{"compound": "Hf4BN3", "space_group": "P4/mmm", "method": "ML-r²SCAN", "electrical resistivity at 300 K [micro-ohm cm]": 21.6}
{"compound": "IrTe", "space_group": "R-3m", "method": "ML-r²SCAN", "electrical resistivity at 300 K [micro-ohm cm]": 22.0}
{"compound": "LaZrNbGa3Ge3", "space_group": "Cmmm", "method": "ML-r²SCAN", "electrical resistivity at 300 K [micro-ohm cm]": 40.0}
{"compound": "La6Y6RhS13", "space_group": "Pma2", "method": "ML-PBEsol", "electrical resistivity at 300 K [micro-ohm cm]": 63}
{"compound": "CaMgZn4", "space_group": "P-3", "method": "ML-r²SCAN", "electrical resistivity at 300 K [micro-ohm cm]": 19.4}
{"compound": "Li3Zn", "space_group": "Fm-3m", "method": "ML-PBEsol+SOC", "electrical resistivity at 300 K [micro-ohm cm]": 13.8}
{"compound": "Nb3Sn", "space_group": "I4/mmm", "method": "ML-PBEsol+SOC", "electrical resistivity at 300 K [micro-ohm cm]": 60}
{"compound": "VCr2W9", "space_group": "Immm", "method": "ML-PBEsol+SOC", "electrical resistivity at 300 K [micro-ohm cm]": 8.0}